Approximate values from a learned model for possibly hypothetical materials (not calculations):

When Te/La site exchange in Zr₉La₄Ba₂Te₈ (No. 164) (charge: 0) is calculated with ML-r2SCAN+rVV10, the formation energy of a pair of neighbouring anti-site defects is 3.14 eV. When Ni/Zr site exchange in NiZr₂ (No. 140) (charge: 0) is calculated with ML-r2SCAN meta-GGA, the formation energy of a pair of neighbouring anti-site defects is 2.11 eV. When Zn/Fe site exchange in Rh₄Co₂Fe₅Zn₃Ta₂ (No. 160) (charge: 0) is calculated with ML-r2SCAN meta-GGA, the formation energy of a pair of neighbouring anti-site defects is -0.22 eV. We ran ML-r2SCAN meta-GGA on Ge/Ir site exchange in Ge₃Ir₄O₁₂ (No. 220) (charge: 0) and found that its formation energy of a pair of neighbouring anti-site defects is 2.33 eV. When Hf/Al site exchange in AlHf₂ (No. 139) (charge: 0) is calculated with ML-r2SCAN meta-GGA, the formation energy of a pair of neighbouring anti-site defects is 1.61 eV. We ran ML-r2SCAN meta-GGA on Tl/Ca site exchange in HgCaTl₂F₆ (No. 2) (charge: 0) and found that its formation energy of a pair of neighbouring anti-site defects is 0.79 eV. When In/Mg site exchange in InNi₂Mg (No. 225) (charge: 0) is calculated with ML-r2SCAN meta-GGA, the formation energy of a pair of neighbouring anti-site defects is 0.44 eV. When Sb/Cd site exchange in CdSb₂ (No. 63) (charge: 0) is calculated with ML-r2SCAN+rVV10, the formation energy of a pair of neighbouring anti-site defects is 0.79 eV. When Cr/Pd site exchange in CrPdTe₂ (No. 166) (charge: 0) is calculated with ML-r2SCAN+U, the formation energy of a pair of neighbouring anti-site defects is 0.48 eV. We ran ML-r2SCAN+rVV10 on Ce and As on each other's sites in Ce8As9 (R-3m) (charge: 0) and found that its formation energy of a pair of neighbouring anti-site defects is 5.00 eV. When Sm/As site exchange in Sm₁₆AsS₁₅ (No. 123) (charge: 0) is calculated with ML-r2SCAN meta-GGA, the formation energy of a pair of neighbouring anti-site defects is 6.21 eV. When C/Rb site exchange in Rb₃CAg (No. 62) (charge: 0) is calculated with ML-r2SCAN+rVV10, the formation energy of a pair of neighbouring anti-site defects is 4.26 eV. We ran ML-r2SCAN meta-GGA on B and Ni on each other's sites in La3Ni2B2N3 (I4/mmm) (charge: 0) and found that its formation energy of a pair of neighbouring anti-site defects is 1.99 eV. When Ga/Zr site exchange in Ga₂₄Zr₅ (No. 217) (charge: 0) is calculated with ML-r2SCAN meta-GGA, the formation energy of a pair of neighbouring anti-site defects is 1.56 eV. We ran ML-r2SCAN meta-GGA on Ta/Ba site exchange in barium metatantalate (No. 162) (charge: 0) and found that its formation energy of a pair of neighbouring anti-site defects is 6.86 eV. When Hf/Ge site exchange in HfLaGe₃ (No. 194) (charge: 0) is calculated with ML-r2SCAN meta-GGA, the formation energy of a pair of neighbouring anti-site defects is 3.36 eV.